BaGeIrO₆ (space group P312) | ML-DFT (r2SCAN) | predicted band-gap energy: 0.7 eV
Ba2LaEu6Gd3Re4O24 (space group P-4m2) | ML-DFT (r2SCAN) | shear modulus of elasticity: 68 GPa
LaO(NO3) (space group Pcca) | ML-r²SCAN+rVV10 | average electron effective mass: 8 m_e
silica(001) [P4₁2₁2]/scandium diboride (101̄1) [P6/mmm] interface | ML-r²SCAN+rVV10 (remark: this method failed a lab check) | ideal work of separation (W_sep): 2.6 J/m2
CdSi₂S (space group R3m) | ML-hybrid DFT (HSE06) | predicted band-gap energy: 1.5 eV
CdAlAsSe (space group R3m), point defect Zn(Al) | ML-r²SCAN+rVV10 with HSE06 band edges (remark: further charges may be stable) | (0/−) level relative to the valence band maximum: 0.2 eV
Al₀.₆₂₅Ga₀.₃₇₅As/ZnS₀.₂₅Se₀.₄₃₇₅Te₀.₃₁₂₅ heterostructure on a (001) GaAs substrate | ML-HSE06 with spin–orbit coupling (remark: this method failed a lab check) | band offset CBM(ZnS₀.₂₅Se₀.₄₃₇₅Te₀.₃₁₂₅) − CBM(Al₀.₆₂₅Ga₀.₃₇₅As): -0.2 eV
NbNiRuRh (space group Pmmm) | ML-DFT (r2SCAN) | ħω_p: 5.3 eV
LiCaYMg₃N₄ (space group P1), neutral point defect V(Y), in the yttrium-rich limit | ML-DFT (r2SCAN) | defect formation enthalpy ΔHf: 8.3 eV
Na2Al2Ti3O10·2H2O (space group Fdd2) | ML-DFT (r2SCAN) | electronic dielectric constant: 3.4
NaTiO(AsO₄) (space group P2₁/c) | ML-r²SCAN+D4 | static dielectric constant κ: 18
In0.6875Ga0.3125As0.8125P0.1875/Hg0.125Mg0.875Se on InP(001) | ML-HSE06 with spin–orbit coupling (remark: this method failed a lab check) | band offset VBM(In₀.₆₈₇₅Ga₀.₃₁₂₅As₀.₈₁₂₅P₀.₁₈₇₅) − VBM(Hg₀.₁₂₅Mg₀.₈₇₅Se): 1.3 eV
Ta8Zn3Fe2Ge3 (space group P4/mmm) | ML-DFT (r2SCAN) | ħω_p: 2.5 eV
amorphous Ge22Si6Te37S35 | an ML model of a learned potential | dens.: 3.9 g cm⁻³
GaTi₄VO₁₂ (space group Pmma), point defect Vac(Ga) | ML-hybrid DFT (HSE06) (remark: further charges may be stable) | (0/−) level relative to the valence band maximum: 0.9 eV
Ba₃Pt₄In₄ (space group Immm) | ML-DFT (r2SCAN) | bulk modulus B: 68 GPa
Au with Nb in solid solution (500 K) | ML-DFT (r2SCAN) | free energy of grain boundary segregation: -0.2 eV
MgZrSe₃ (space group C2/m) | ML-hybrid DFT (HSE06) | predicted band-gap energy: 1.3 eV
amorphous NiFeSiP (atomic ratio Ni:Fe:Si:P = 55:21:10:14) | ML-DFT (r2SCAN) (remark: a learned potential made the glass; the modulus is about 15% above a fully relaxed glass's) | Young's modulus: 130 GPa
barium titanate (110) [P4mm] deposited on yttrium scandate (001) [Pnma] | ML-r²SCAN+rVV10 with HSE06 band edges | band offset VBM(BaTiO₃) − VBM(YScO₃): -0.4 eV
bilayer of TaCoTe₃ | ML-r²SCAN+rVV10 (remark: this method failed a lab check) | work of adhesion (Wad): 0.34 J/m2
La₂RhIn₈ (space group P4/mmm) | ML-DFT (r2SCAN) | predicted band-gap energy: 0.0 eV
(101̄0) InF₃ surface (space group R3̄c), from the bulk band edges | ML-hybrid DFT (HSE06) | ionization potential: 12.1 eV
SrLu₂S₄ (space group Pnma), point defect As(S), at the allowed chemical potentials that minimize its formation energy | ML-r²SCAN with HSE06 band edges (remark: further charges may be stable) | energy of defect formation with the Fermi level at the gap centre: 1.2 eV
rock salt-type lithium chloride (110)–vanadium(110) interface | ML-r²SCAN+rVV10 with HSE06 band edges | n-type Schottky barrier: 2.5 eV
ordered Ga₀.₅Al₀.₅N (space group P3m1), point defect Cl(N) | ML-r²SCAN with HSE06 band edges (remark: further charges may be stable) | (+/0) level relative to the valence band maximum: 3.7 eV
Sc₆Si₂SeS₃ (space group C2/m) | ML-DFT (r2SCAN) | bulk modulus B: 90 GPa
RbAl₂(AsO₄)₂(OH)·4H₂O (space group Pba2) | ML-hybrid DFT (HSE06) | predicted band-gap energy: 6.1 eV
KZnBr₃·2H₂O (space group P2₁/c) | ML-DFT (r2SCAN) | average electron effective mass: 0.4 m_e
magnesium chloride (0001) [P3̄m1]/tantalum carbide (100) [Fm3̄m] interface | ML-r²SCAN+rVV10 (remark: this method failed a lab check) | ideal work of separation (W_sep): 0.4 J/m2
Y₃Nb₂ZnPt₉ (space group P6̄), Nb/Zn site exchange, charge: 0 | ML-DFT (r2SCAN) | defect formation energy E_form of a closely spaced antisite pair: 0.8 eV
amorphous CaTeSe (atomic ratio Ca:Te:Se = 27:67:6) | ML-r²SCAN+D3 (remark: a learned potential made the glass) | predicted band gap (tail states excluded): 1.5 eV